Properties predicted by machine learning for materials that may not exist:

orthorhombic CaYAsH₂ (space group Cmcm, orthorhombic) was studied in ML-DFT-HSE06, where its bandgap calculated with spin–orbit coupling (SOC) equals 0.58 eV.
orthorhombic HfGeN₂Cl₂ (space group Pmm2, orthorhombic) was studied in ML-DFT-HSE06, where its bandgap calculated with spin–orbit coupling (SOC) equals 2.92 eV.
Ba3TiAl3 (space group C2/m) was studied in ML-DFT-r2SCAN, where its bandgap calculated with spin–orbit coupling (SOC) equals 0.01 eV.
Within ML-DFT-r2SCAN, orthorhombic Ba₃Zn₅ (space group Cmcm, orthorhombic) is found to have a bandgap calculated with spin–orbit coupling (SOC) of 0.00 eV.